These calculated values have been blurred a little, so none is exact

| Crystal | Symmetry | Case | Functional | Remark | Result |
|---|---|---|---|---|---|
| CaF2 | Fm-3m | Co migration by the interstitial mechanism, fluorite-type, charge +2, unpaired electrons: 3 | approximate hybrid DFT (HSE06) | By the program's test, r2SCAN's top is a crossing of two electronic states, and not a smooth saddle | migration barrier in all three dimensions 2.06 eV |
| GaP | F-43m | Ca migration by the vacancy mechanism, zinc-blende, on Ga's site, paired with a vacancy of Ga, charge -4 | approximate DFT (r2SCAN) | The guest and the vacancy have formal charges of one sign, so they may repel, and be kept together only by the definition; The r2SCAN search in 216 sites also met a path whose top is at only about 1.9 eV | migration barrier in all three dimensions 2.03 eV |
| monoclinic zirconia | - | vacancy-mediated chlorine diffusion on the oxygen sublattice, +3 charge state | approximate DFT (r2SCAN) | - | (1 0 0) in-plane migration barrier 1.51 eV |
| diamond-cubic silicon | - | interstitial zirconium diffusion, +1 charge state, unpaired electrons: 3 | approximate DFT (r2SCAN) | If the spin changes on the way, to 1 unpaired electrons, the barrier in r2SCAN could be as low as 2.15 eV; If the spin changes on the way, to 1 unpaired electrons, the barrier in HSE06 could be as low as 2.20 eV | migration barrier in all three dimensions 2.68 eV |
| monoclinic hafnium oxide | - | interstitial copper diffusion, +1 charge state | approximate DFT (r2SCAN) | - | (1 0 0) in-plane migration barrier 1.98 eV |
| zincblende indium phosphide | - | vacancy-mediated yttrium diffusion on the indium sublattice, -3 charge state | approximate hybrid DFT (HSE06) | - | migration barrier in all three dimensions 1.64 eV |
| BN | P63/mmc | O migration by the interstitial mechanism, hexagonal, charge -2 | approximate hybrid DFT (HSE06) | - | (0 0 1) in-plane migration barrier 0.02 eV |
| La2O3 | P-3m1 | Si migration by the interstitial mechanism, hexagonal, charge 0 | approximate DFT (r2SCAN) | - | (0 0 1) in-plane migration barrier 0.76 eV |
| tetragonal tin monoxide | - | interstitial zinc diffusion, neutral | approximate DFT (r2SCAN) | - | (0 0 1) in-plane migration barrier 0.49 eV |
| SiC | F-43m | Cl migration by the interstitial mechanism, 3C, charge -1 | approximate DFT (r2SCAN) | At the lowest form or the saddle a carrier is only weakly bound, and spreads over much of the supercell | migration barrier in all three dimensions 1.27 eV |
| zircon-type hafnium silicate | - | interstitial aluminum diffusion, +1 charge state | approximate DFT (r2SCAN) | - | migration barrier in all three dimensions 1.99 eV |